Estimates from a network trained on simulations for materials that may not exist (not simulated directly):

* CrO<sub>3</sub> (No. 11): ML-r²SCAN+D4 predicted band gap 1.97 eV